compound & space group & method & surface energy γ [J/m^2] \\
\hline
(51$\bar{1}$) AgSb$_{2}$O$_{6}$ surface & C2/c, No. 15 & ML-r2SCAN meta-GGA & 0.76 \\